ML estimates for possibly hypothetical materials (not simulated directly)

Q: What does ML-r2SCAN+rVV10 give for Pb3Ti3N8 [C2/m]?
A: The Young's modulus is 165 GPa.

Q: What does ML-r2SCAN+rVV10 with HSE06 band edges give for a HoAs(100) [Fm-3m] contact to YScO3(110) [Pnma] (remark: this method failed a lab check; 4f levels left out)?
A: The hole barrier is 3.6 eV.